| Crystal | Symmetry | Functional | Fermi-level density of states [per eV per atom] |
|---|---|---|---|
| Pt3Zn2Al2 | R-3m | ML-r2SCAN | 0.215 |